Formula, Symmetry, Case, Method, Remark, Defect formation energy with E_F halfway between the VBM and CBM [eV]
Si7Ge, Pm, "Si vacancy (V_Si), in the growth environment that most promotes this defect", ML-r2SCAN with HSE06 band edges, further charges may be stable, 3.38
Cu3Mn4Ti6MgO21, C2/m, "O vacancy (V_O), in the growth environment that most promotes this defect", ML-r2SCAN with HSE06 band edges, further charges may be stable, 1.99
sodalite-type C4A3, -, "Cl substitutional on O (Cl_O), in the growth environment that most promotes this defect", ML-r2SCAN with HSE06 band edges, further charges may be stable, -0.32
BiSn12Ni10Ti12Ho, I-4, "Ge substitutional on Bi (Ge_Bi), in the growth environment that most promotes this defect", ML-r2SCAN with HSE06 band edges, further charges may be stable, 0.15